These calculated values have been blurred a little, so none is exact.

The approximate r²SCAN with HSE06 band edges number for the p-type SBH of the NbS/Si(001) metal-semiconductor junction (remark: this method failed its lab check) is about 0.82 eV.
Turning to monoclinic TaSe₃(001) on top of tetragonal CdZnTe₂(112) [zincblende (110)] (remark: this method failed a lab check: a barrier's change between two metals on one substrate), the approximate r²SCAN+rVV10 with HSE06 band edges p-type SBH amounts to about 0.80 eV.
We report the approximate r²SCAN with HSE06 band edges p-type SBH for the Nb₂AlC/BeTe(110) metal-semiconductor junction (remark: this method failed its lab check) as 0.0 eV.
This section concerns the WRh₃/Ge(001) metal-semiconductor junction (remark: this method failed its lab check), whose p-type SBH in approximate r²SCAN with HSE06 band edges is -0.6 eV.
Based on approximate r²SCAN+rVV10 with HSE06 band edges, the p-type SBH for Fm-3m ThN(100) on Pnnm FeAs2(101) (remark: this method failed a lab check: a barrier's change between two metals on one substrate) is estimated at 0.18 eV.
In the approximate r²SCAN with HSE06 band edges description of VPd2 on AlGaN2(0001) (remark: this method failed its lab check), the p-type SBH is about 2.24 eV.
The approximate r²SCAN with HSE06 band edges prediction for the p-type SBH of Ru on CdSe(0001) (remark: this method failed a lab check: a barrier's change between two contacts on one III–V crystal; this method failed a lab check: a barrier's change between two nitrides or other such compounds on Si or Ge) is 2.0 eV.
In the approximate r²SCAN+rVV10 with HSE06 band edges description of I4/mcm Fe2B(001) on I4/mcm Ba3SiO5(001) (remark: this method failed a lab check: a barrier's change between two metals on one substrate), the p-type SBH is about 1.41 eV.
With approximate r²SCAN with hybrid band edges, the ΔE_v (barrier for holes) for an a-Zr₀.₉Ga₀.₁O₁.₉₅/GaP stack (remark: a learned potential made the glass; this method failed its lab check) is 2.53 eV.
If you need the p-type SBH for V3Pt on ZnO(000-1) (remark: this method failed its lab check), approximate r²SCAN with HSE06 band edges gives 1.55 eV.
Entry for the Zn/GaN(101̄0) metal-semiconductor junction (remark: this method failed its lab check): approximate r²SCAN with HSE06 band edges p-type SBH = about 1.5 eV.
When the ScSi/AlN(0001̄) metal-semiconductor junction (remark: this method failed its lab check) is treated with approximate r²SCAN with HSE06 band edges, the p-type SBH is about 2.62 eV.
Approximate r²SCAN+rVV10 with HSE06 band edges p-type SBH for orthorhombic Y₃Ge₄(001) on top of cubic Mg₂Ge(111) (remark: this method failed a lab check: a barrier's change between two metals on one substrate): about 0.33 eV.
